Properties predicted by machine learning for known or invented materials.

Formula & Space group & System & Theory & Site-exchange energy for two neighboring atoms [eV] \\
\hline
AlSi6 & No. 65 & Si and Al on each other's sites, charge: 0 & ML-DFT (r2SCAN) & 0.67 \\
Ag6SiO4(SO4) & No. 141 & Ag and Si on each other's sites, charge: 0 & ML-DFT (r2SCAN) & 6.21 \\
Li6In2Ga3P7 & No. 9 & In and Ga on each other's sites, charge: 0 & ML-DFT (r2SCAN) & 0.04 \\
NaTl2Sn5S12 & No. 125 & Sn and Na on each other's sites, charge: 0 & ML-r²SCAN+rVV10 & 1.43 \\
Ti4P8S7O21 & No. 70 & P and S on each other's sites, charge: 0 & ML-r²SCAN+rVV10 & 4.69 \\
Sc12Fe6Zr & No. 65 & Fe and Sc on each other's sites, charge: 0 & ML-DFT (r2SCAN) & 1.64 \\
Ba2SbO5 & No. 62 & Ba and Sb on each other's sites, charge: 0 & ML-DFT (r2SCAN) & 4.13 \\
Na2Mg3Ru2Pb2W & No. 72 & Na and Pb on each other's sites, charge: 0 & ML-DFT (r2SCAN) & 0.60 \\
La3Al5 & No. 63 & Al and La on each other's sites, charge: 0 & ML-DFT (r2SCAN) & 2.18 \\
Ho3Pt2Ti9 & No. 71 & Ti and Pt on each other's sites, charge: 0 & ML-DFT (r2SCAN) & 0.79 \\
NaReSiO6 & No. 15 & Si and Re on each other's sites, charge: 0 & ML-DFT (r2SCAN) & 2.40 \\
Ba21Si2O5 & No. 227 & Si and Ba on each other's sites, charge: 0 & ML-r²SCAN+U & 2.12 \\
Sc2BiS & R3m & S and Bi on each other's sites, charge: 0 & ML-DFT (r2SCAN) & 1.00 \\
Mg2Ge3O8 & No. 212 & Ge and Mg on each other's sites, charge: 0 & ML-DFT (r2SCAN) & 2.26 \\
TiPd & No. 51 & Pd and Ti on each other's sites, charge: 0 & ML-DFT (r2SCAN) & 0.90 \\
CdTe3O8 & No. 15 & Cd and Te on each other's sites, charge: 0 & ML-DFT (r2SCAN) & 1.77 \\